Estimates for ideal, clean interfaces

Task: estimate the estimated r2SCAN+rVV10 result for Cu(111) grown on cubic GaN(100) (remark: this method failed a lab check: work of separation).
Answer: ideal work of separation 3.3 J/m^2

Task: estimate the estimated r2SCAN+rVV10 result for Fd-3m Bi2Ir2O7(111) on P63/mmc Sc2O2S(0001) (remark: this method failed a lab check: work of separation).
Answer: ideal work of separation 2.1 J/m^2

Q: What does estimated r2SCAN+rVV10 give for Pm-3m VTc(111) on Fd-3m Si(110) (remark: this method failed a lab check: work of separation)?
A: The ideal work of separation is 4.7 J/m^2.

Task: estimate the estimated r2SCAN+rVV10 result for Sr(0001) grown on hexagonal ZnS(10-10) (remark: this method failed a lab check: work of separation).
Answer: ideal work of separation 1.3 J/m^2